Estimates, from a fitted model

Columns: ML-estimated stiffness coefficient C11 [GPa]; ML-estimated bulk modulus [GPa]; ML-estimated Debye temperature [K]; ML-estimated Young's modulus [gigapascals]; ML-estimated enthalpy of formation from the elements [eV/atom]
Cs3Ga2Cl9 | 17.3 10.8 135 13.2 -1.89
TiGe | 228 135 473 196 -0.68
Ca2Ti7O16 | 253 167 614 206 -3.34
Cs2CuCl1.24Br2.76 | 25.6 14.5 117 14.9 -1.53
SbF5 | 34.5 14.2 234 34.3 -2.26
Mo3S5.9C1.1 | 215 73 363 118 -0.76
Ti0.29V0.71 | 173 140 325 91 -0.02
Al0.8Co5.688Ni0.632W0.88 | 308 214 464 272 -0.13
K2PdBr6 | 22.2 16.2 142 17.4 -1.12
Sb3Os | 196 110 268 155 -0.19
CrNiSb (Fm-3m) | 172 109 320 135 -0.20
Sr0.03Nb0.97PbO3 | 196 109 327 129 -2.26
Fe0.03Mg0.97H2O2 (P-3m1) | 160 42.7 575 89 -1.89
ErFe0.1Ni0.9Al4Ge2 | 175 94 402 138 -0.53
Ca3Ba2H2I20Ru3 | 28.9 15.8 113 19.3 -1.02
HfSi2O6 | 233 114 547 174 -3.40
CsBaF3 | 66 36.6 220 42.0 -3.64
Nd0.7Ce0.3 | 46.3 29.0 148 39.0 -0.05
Cs3GaSb2 | 22.5 13.5 114 16.8 -0.55
Co0.2Pd0.8 | 237 185 306 171 -0.03
HoSb12Pt4 | 158 101 221 101 -0.51
AlAsS4 | 39.4 18.8 244 28.5 -0.58
CeRhCl5 | 44.1 29.0 203 34.7 -1.88
BS0.02N0.98 | 628 231 1459 509 -1.34